Estimates, from a fitted model

For each compound: ML-estimated electrical resistivity [μΩ cm]; ML-estimated coefficient of thermal conductivity [W/(m K)]; ML-estimated indentation hardness [gigapascals]; ML-estimated shear modulus [gigapascals]
NdBi2B4Sb: 93 13 5.1 47.8
CeGe2Pt2: 70 13 4.83 36.7
Ni3Br: 37.0 23 2.09 32.6
TaGa2: 75 14 5.4 75
Zr2InN: 46.9 21 3.28 80
AgGe15: 50 14 4.55 33.7
TmNi2Si2C: 51 18 7.5 76
Sr2In8Se: 43.3 18 1.30 18.1